Estimated by a model fitted to DFT

According to estimated r²SCAN+rVV10, trigonal HfTe2(0001) on a rhombohedral CuAlO2(01-12) substrate (remark: this method failed a lab check: work of separation) has a work of separation (WoS) of 0.4 J m-2. At the estimated r²SCAN+rVV10 level, cubic ScRh3(100) on a cubic Nb(110) substrate shows a work of separation (WoS) of 5.8 J m-2. At the estimated r²SCAN+rVV10 level, cubic PbS(100) on a trigonal Ba3MgNb2O9(01-11) substrate shows a work of separation (WoS) of 1.3 J m-2. According to estimated r²SCAN+rVV10, Fm-3m Cu(100) on P63/mmc Co(10-11) has a work of separation (WoS) of 3.6 J m-2. At the estimated r²SCAN+rVV10 level, cubic LiH(100) on a tetragonal BiOF(001) substrate shows a work of separation (WoS) of 0.6 J m-2. At the estimated r²SCAN+rVV10 level, cubic CsF(100) on a cubic CaS(100) substrate shows a work of separation (WoS) of 0.7 J m-2. At the estimated r²SCAN+rVV10 level, Fm-3m Pd(100) on Pm-3n Cr3Si(110) shows a work of separation (WoS) of 4.8 J m-2. At the estimated r²SCAN+rVV10 level, orthorhombic AgCuS(010) on a cubic CdF2(110) substrate shows a work of separation (WoS) of 0.6 J m-2.